compound  space group  system  method  γ_surf [J m⁻²]
(100) HfTi₅N₅ surface  Cm  -  ML-r²SCAN  1.70
(111) CoPdP surface  F4̄3m  -  ML-GGA-PBEsol  1.43
Ni3CuP8  C2/m  (11-1) surface  ML-r²SCAN  0.89
YGa3  P63/mmc  (10-11) surface  ML-r²SCAN  1.08